Estimates, from a fitted model

# ML-estimated band-gap energy [electron-volts]; ML-estimated formation energy [eV/atom]; ML-estimated static permittivity; ML-estimated volume per atom [Å³]
BaBiS<sub>3</sub>: 1.3 -1.18 45 27.4
Cs<sub>2</sub>AgBiBr<sub>2.42</sub>I<sub>3.58</sub>: 2.1 -1.09 12 40.4
Nb<sub>2</sub>SiS<sub>4</sub>: 0.8 -1.14 18 18.72
La<sub>3</sub>InGe<sub>0.5</sub>S<sub>4.2</sub>Se<sub>2.8</sub>: 2.2 -1.79 16 25.3
Au2.04Sr6Sn4.96S16: 2.0 -1.25 14 25.0
RbNb<sub>2</sub>Tl<sub>3</sub>Se<sub>12</sub>: 1.3 -0.58 17 28.8
KMnSe<sub>2</sub>O<sub>6</sub>: 3.7 -1.47 9 15.22
InAg<sub>2</sub>I<sub>5</sub> (R-3m, No. 166): 2.4 -0.49 7.7 36.4
Cmce AlK2LiP2: 2.2 -0.79 12 23.0
Rb<sub>2</sub>Si(IO<sub>3</sub>)<sub>6</sub>: 4.0 -0.84 10 16.02
Ag2Pb0.95Ge0.05O2: 2.1 -0.61 16 17.08
CGe<sub>0.25</sub>Si<sub>0.75</sub>: 2.9 -0.25 10 10.75
Li2NiSn1.8Ge1.2S8: 1.8 -0.72 11 21.1
Li<sub>2</sub>SrP<sub>4</sub>O<sub>12</sub>: 8.0 -2.72 6.8 12.05
HfSe<sub>0.6</sub>S<sub>0.4</sub>O: 2.8 -2.78 16 16.28
HfGe<sub>0.95</sub>Sn<sub>0.05</sub>Te<sub>4</sub>: 0.52 -0.57 27 29.1
Li<sub>2</sub>In<sub>2</sub>GeTe<sub>6</sub>: 1.2 -0.53 12 31.3
BaCd<sub>1.92</sub>Zn<sub>0.08</sub>As<sub>2</sub>: 0.60 -0.72 21 26.8
BeSiS<sub>0.2</sub>N<sub>1.8</sub>: 5.8 -1.44 8 9.42
Fm-3m Mg0.9Ca0.1S: 4.9 -1.80 14 18.30
MgNbNSe<sub>2</sub>: 1.3 -1.11 21 18.24
CoPSe: 0.43 -0.51 22 14.77
Sr3Cu2(BrO2)2: 1.5 -2.18 10 17.33
YbNdS<sub>3</sub>: 1.8 -2.28 19 22.7